Machine-learning estimates, not calculations

ZrTe3(001) [P2_1/m]/CoCr2O4(111) [Fd-3m] | ML-r2SCAN+rVV10 (remark: this method failed a lab check: work of separation) | interfacial work of separation: 0.62 J m-2